Task: estimate the ML-r2SCAN+U shifted to the HSE06 gap result for UTlCuBr₃Cl₃ (P-62c, No. 190).
Answer: refractive index for 589 nm light polarised normal to the c axis 2.08

Q: What does ML-r2SCAN shifted to the HSE06 gap + SOC give for Sr₄Si₂Bi₃TeH₂ (P6₃/mmc, No. 194)?
A: The refractive index for 589 nm light polarised normal to the c axis is 3.86.

Task: estimate the ML-r2SCAN+rVV10 shifted to the HSE06 gap result for Mg₂SiSe₄ (I-42m, No. 121).
Answer: refractive index for 589 nm light polarised normal to the c axis 2.31

Task: estimate the ML-r2SCAN shifted to the HSE06 gap result for AcSiLaO₅ (P3₁21, No. 152).
Answer: refractive index for 589 nm light polarised normal to the c axis 1.85

Q: What does ML-r2SCAN+rVV10 shifted to the HSE06 gap give for dialuminum tritelluride (I4₁md, No. 109)?
A: The refractive index for 589 nm light polarised normal to the c axis is 2.74.

Task: estimate the ML-r2SCAN shifted to the HSE06 gap result for BaGdF5 (P4/mmm).
Answer: refractive index for 589 nm light polarised normal to the c axis 1.55

Task: estimate the ML-r2SCAN+rVV10 shifted to the HSE06 gap result for CsSrCaAlS₄ (R3m, No. 160).
Answer: refractive index for 589 nm light polarised normal to the c axis 2.10

Q: What does ML-r2SCAN+U shifted to the HSE06 gap give for Np₂Fe₇Co₇Te₇O₄₇ (P4₂nm, No. 102)?
A: The refractive index for 589 nm light polarised normal to the c axis is 2.33.

Task: estimate the ML-r2SCAN shifted to the HSE06 gap result for potassium antimony hexafluoride (P-31c, No. 163).
Answer: refractive index for 589 nm light polarised normal to the c axis 1.41

Task: estimate the ML-r2SCAN shifted to the HSE06 gap result for SrPd(SO₄)₂ (R-3, No. 148).
Answer: refractive index for 589 nm light polarised normal to the c axis 1.81

Q: What does ML-r2SCAN shifted to the HSE06 gap give for TlMg4Sb3O12 (R3)?
A: The refractive index for 589 nm light polarised normal to the c axis is 1.96.

Q: What does ML-r2SCAN shifted to the HSE06 gap + SOC give for Pb2MoGeO6 (I4mm)?
A: The refractive index for 589 nm light polarised normal to the c axis is 2.59.

Q: What does ML-r2SCAN shifted to the HSE06 gap give for Al₂InGa₃P₆ (P-62c, No. 190)?
A: The refractive index for 589 nm light polarised normal to the c axis is 3.22.

Task: estimate the ML-r2SCAN shifted to the HSE06 gap result for PtTiO₄ (I4₁md, No. 109).
Answer: refractive index for 589 nm light polarised normal to the c axis 2.81

Task: estimate the ML-r2SCAN+U shifted to the HSE06 gap result for YCrGdO₆ (P-31c, No. 163).
Answer: refractive index for 589 nm light polarised normal to the c axis 2.89

Q: What does ML-r2SCAN+rVV10 shifted to the HSE06 gap give for NaAgGe₂Cl₆ (R3, No. 146)?
A: The refractive index for 589 nm light polarised normal to the c axis is 1.97.

Task: estimate the ML-r2SCAN shifted to the HSE06 gap result for Bi4MnOS6 (P63mc).
Answer: refractive index for 589 nm light polarised normal to the c axis 3.97

Q: What does ML-r2SCAN+rVV10 shifted to the HSE06 gap give for LiRb₃U₃S₈ (R-3m, No. 166)?
A: The refractive index for 589 nm light polarised normal to the c axis is 2.55.

Q: What does ML-r2SCAN+U shifted to the HSE06 gap give for C₆MnO₄ (P6₃mc, No. 186)?
A: The refractive index for 589 nm light polarised normal to the c axis is 1.74.

Task: estimate the ML-r2SCAN shifted to the HSE06 gap result for ternary skutterudite Co₂Sn₃Se₃.
Answer: refractive index for 589 nm light polarised normal to the c axis 5.37

Q: What does ML-r2SCAN+U shifted to the HSE06 gap give for Ca₃RhScO₆ (R-3c, No. 167)?
A: The refractive index for 589 nm light polarised normal to the c axis is 2.05.

Task: estimate the ML-r2SCAN shifted to the HSE06 gap result for MgSF₆ (R-3m, No. 166).
Answer: refractive index for 589 nm light polarised normal to the c axis 1.57

Q: What does ML-r2SCAN+rVV10 shifted to the HSE06 gap give for Na₄Zr₂OBr₁₀ (I4/mmm, No. 139)?
A: The refractive index for 589 nm light polarised normal to the c axis is 1.94.

Q: What does ML-r2SCAN shifted to the HSE06 gap give for Ba₃CaZrWO₉ (P6₃mc, No. 186)?
A: The refractive index for 589 nm light polarised normal to the c axis is 2.05.